Properties predicted by machine learning for real and hypothetical materials (not calculations)

Calculations on amorphous Si53La24Mo12P11 oxide with ML-r2SCAN (remark: a learned potential made the glass) yield a static dielectric constant ε$_0$ of 8.8.

Calculations on gallium nitride (0001) with a hafnium digermanide overlayer with ML-r2SCAN yield an interfacial energy of 0.56 J m-2.

Calculations on a-GeSiTeS (atomic ratio Ge:Si:Te:S = 30:29:7:34) with ML-r²SCAN with HSE06's shift (remark: a learned potential made the glass; this method failed a lab check) yield an estimated Tauc optical gap of 1.09 eV.

Calculations on the a-Al$_2$O$_3$/crystalline Zr$_3$ScC$_4$ interface, interfacial oxygen 2 nm⁻² with ML-r2SCAN (remark: a learned potential made the glass; this method failed a lab check) yield a gate electrode EWF of 3.46 eV.

Calculations on Y6Rh2C (space group P21/c) with ML-LDA yield a shear modulus μ of 25.9 GPa.

Calculations on Rb$_6$Np$_3$Fe$_5$Ni$_4$O$_{24}$ (space group P$\bar{1}$, No. 2) with ML-r²SCAN+rVV10 yield an estimated band gap of 0.49 eV.

With ML-HSE06, we obtain for MgZnPBr (space group I2$_1$2$_1$2$_1$, No. 24) an estimated band gap of 2.90 eV.

With ML-r2SCAN, we obtain for Nd$_4$ZrN$_5$ (110) (space group C2/m, No. 12) a work function φ of 2.18 eV.

Calculations on CsXe$_2$F$_9$ (space group R3, No. 146) with ML-r²SCAN+rVV10 yield a ΔH$_f$ of -1.08 eV atom⁻¹.

With ML-r²SCAN+rVV10, we obtain for amorphous Ti12Sb13Se47Nb28 (remark: a learned potential made the glass) an elastic modulus (E) of 56 GPa.

With ML-r²SCAN+rVV10, we obtain for AgCd$_2$AlSe$_4$ (space group I$\bar{4}$2m, No. 121) (remark: without LO-TO splitting) a highest Γ-point phonon frequency of 355 cm^-1.

With ML-HSE06, we obtain for Sr$_6$MgCo$_6$SeO$_{17}$ (space group C2/m, No. 12) an estimated band gap of 1.41 eV.